Estimated by a model fitted to DFT

germanium, complex of In in place of one Ge atom and an extra, interstitial C atom | surrogate HSE06 | pair binding energy for a Fermi level at the valence band's top: 0.76 eV
bixbyite Y2O3, Ca on Y's site next to Se on O's site | ML-estimated HSE06 (remark: shallow levels aren't counted) | E(+1/0) − E_VBM: 1.75 eV
ZnTe (F-43m), interstitial Ta diffusion, zinc-blende, charge +2 | surrogate r2SCAN | migration enthalpy: 1.17 eV
polar orthorhombic HfO2, Fe on Hf's site next to Sc on Hf's site | surrogate HSE06 | complex binding energy with E_F at mid-gap: -0.12 eV
HfSiO4 (I41/amd), Y_Si-V_Si complex | surrogate HSE06 (remark: shallow levels aren't counted) | E(-2/-4) − E_VBM: 3.48 eV
CuAu-I ordered InGaAs2, Cl interstitial beside an In vacancy, an ordered alloy | ML-estimated HSE06 | pair binding energy for a Fermi level at mid-gap: 1.69 eV
TiC (Fm-3m), vacancy-mediated Bi diffusion, rock-salt, on C's site, paired with a vacancy of C | ML-r2SCAN | migration barrier: 5.09 eV
YF3 (Pnma), S interstitial, q = 0, orthorhombic | ML-HSE06 | energy barrier for diffusion (excluding formation): 0.69 eV
diamond cubic Si, nearest-neighbour pair of a single Li interstitial and N at a site normally held by Si | ML-estimated HSE06 | binding energy (positive if they attract) (Fermi level at the conduction band's bottom): 1.23 eV
4H-SiC (P63mc), single Al atom replacing Si and the F_i defect on neighbouring sites | ML-estimated HSE06 | association energy for Al_Si(-1) + F_i(-1) → Al_Si–F_i(-2): -0.27 eV
wurtzite GaN (P63mc), W on Ga's site next to interstitial Na | ML-estimated HSE06 (remark: shallow levels aren't counted) | transition level above valence band (+3/+2): 1.35 eV
cubic Sc2O3, barium substituting for scandium paired with an O_i interstitial | estimated HSE06 | binding energy (attraction positive) for Ba_Sc(0) + O_i(0) → Ba_Sc–O_i(0): 1 eV
HfZrO4 (Pc), C on Zr's site next to Na on Zr's site, an ordered alloy | ML-estimated HSE06 (remark: shallow levels aren't counted) | -1/-3 thermodynamic level (from VBM): 1.89 eV
α-quartz GeO2 (P3121), Zn in place of one Ge atom next to Zn substituting for Ge | ML-estimated HSE06 | stabilization energy of the pair in Zn_Ge(-2) + Zn_Ge(-1) → Zn_Ge–Zn_Ge(-3): -0.59 eV
c-BN, 1NN complex of an extra Cl atom between lattice sites with a single O atom replacing N | estimated HSE06 | energy gain upon O_N(+1) + Cl_i(0) → O_N–Cl_i(+1): 1.02 eV
Cu2O (Pn-3m), Cu_O-F_i pair | ML-predicted HSE06 | equilibrium binding energy at mid-gap: 1.42 eV